Machine-learning estimates, not calculations

[surrogate r²SCAN+rVV10] cubic Ta3Al2C (100) grown on hexagonal Nb3S4 (10-10): ideal work of separation (W_sep) = 2.46 J m-2
[surrogate r²SCAN+rVV10] orthorhombic Zr3AlN (001) grown on cubic LaSn3 (111): ideal work of separation (W_sep) = 2.47 J m-2
[surrogate r²SCAN+rVV10] hexagonal Nb3Se4 (11-20) grown on cubic LuPd (100): ideal work of separation (W_sep) = 1.97 J m-2
[surrogate r²SCAN+rVV10] hexagonal SrAs (10-10) grown on rhombohedral AgScO2 (0001): ideal work of separation (W_sep) = 2.13 J m-2
[surrogate r²SCAN+rVV10] hexagonal Tb (10-11) grown on hexagonal MoP (0001): ideal work of separation (W_sep) = 3.88 J m-2
[surrogate r²SCAN+rVV10] monoclinic NbTe2 (10-1) grown on orthorhombic BaGeO3 (001) (remark: this method failed a lab check: work of separation): ideal work of separation (W_sep) = 0.46 J m-2
[surrogate r²SCAN+rVV10] monoclinic ZrTe3 (10-1) grown on hexagonal Cd (10-10): ideal work of separation (W_sep) = 0.78 J m-2
[surrogate r²SCAN+rVV10] cubic PrMg (100) grown on orthorhombic TiB (210): ideal work of separation (W_sep) = 2.46 J m-2
[surrogate r²SCAN+rVV10] orthorhombic SrRuO3 (010) grown on cubic ZnAl2O4 (100) (remark: this method failed a lab check: work of separation): ideal work of separation (W_sep) = 2.29 J m-2
[surrogate r²SCAN+rVV10] Pm-3m Ti3AlN(110) on I-42d ZnGeAs2(101) (remark: this method failed a lab check: work of separation): ideal work of separation (W_sep) = 3.05 J m-2
[surrogate r²SCAN+rVV10] cubic LuS (100) grown on cubic NdSe (100): ideal work of separation (W_sep) = 0.83 J m-2
[surrogate r²SCAN+rVV10] orthorhombic Pd2B (110) grown on tetragonal Ba2ZnN2 (101) (remark: this method failed a lab check: work of separation): ideal work of separation (W_sep) = 1.95 J m-2